Crystal & Symmetry & Theory & Remark & ω$_{max}$(Γ) [1/cm] \\
\hline
Bi3 K2 Ta1 & No. 67 & ML-DFT (r2SCAN) & without LO-TO splitting & 190 \\
Mg2RhIrO8 & Cmmm & ML-DFT (r2SCAN) & without LO-TO splitting & 780 \\
IrCu3 & I4132 & ML-DFT (r2SCAN) & without LO-TO splitting & 271 \\
NaLa2SbO6 & P21/c & ML-DFT (r2SCAN) & without LO-TO splitting & 657 \\